Estimated by a model fitted to DFT

ML-hybrid DFT (HSE06) run on alpha-quartz silica [P3221], complex of a substitutional arsenic impurity at the silicon site and a substitutional arsenic impurity at the oxygen site (remark: shallow levels aren't counted) finished: transition level ε(0/+1) measured from the VBM = 2.42 eV
estimated hybrid DFT (HSE06) run on h-boron nitride, complex of a substitutional yttrium impurity at the boron site and a substitutional niobium impurity at the boron site (remark: shallow levels aren't counted) finished: transition level ε(−1/0) measured from the VBM = 4.76 eV